Surrogate-model predictions

Calculations on a scandium substitutional on silicon paired with the oxygen interstitial in beta-trisilicon tetranitride with estimated HSE06 hybrid DFT (remark: shallow levels aren't counted) yield a (-1/-3) charge transition level above the VBM of 3.08 eV. With ML-predicted HSE06 hybrid DFT, we obtain for a beryllium substitutional on silicon paired with a titanium substitutional on carbon in 4H-carborundum in P6_3mc (remark: shallow levels aren't counted) a (0/-1) charge transition level above the VBM of 1.73 eV. With ML-predicted HSE06 hybrid DFT, we obtain for a gallium substitutional on lanthanum paired with a titanium substitutional on lanthanum in rhombohedral lanthanum aluminum oxide in R-3c (remark: shallow levels aren't counted) a (-2/-3) charge transition level above the VBM of 4.76 eV. Calculations on Mg on Zr's site next to interstitial Mn in monoclinic ZrO2 in P21/c with ML-estimated HSE06 hybrid DFT (remark: shallow levels aren't counted) yield a (+1/0) charge transition level above the VBM of 2.52 eV.